Task: estimate the ML-HSE06 + SOC result for Hg0.25Cd0.6875Mg0.0625Te/Zn0.1875Cd0.4375Mg0.375Te on InSb(110) (remark: this method failed a lab check).
Answer: hole barrier from the first layer into the second 0.3 eV

Task: estimate the ML-r2SCAN result for V3Sb/AlGaN2(0001).
Answer: interface energy 0.9 J/m²